Ga2ZnRuSc4 (space group R-3m, no. 166) was studied in ML-r2SCAN meta-GGA, where its spectral position of the reflectivity minimum equals 543 nm.
Sr8Mg (space group I4/mmm) was studied in ML-r2SCAN meta-GGA, where its spectral position of the reflectivity minimum equals 459 nm.
Within ML-r2SCAN meta-GGA, NbZr2ScC4 (space group R-3m, no. 166) is found to have a spectral position of the reflectivity minimum of 445 nm.
Within ML-r2SCAN meta-GGA, Rh4AlPd3 (space group R-3m, no. 166) is found to have a spectral position of the reflectivity minimum of 441 nm.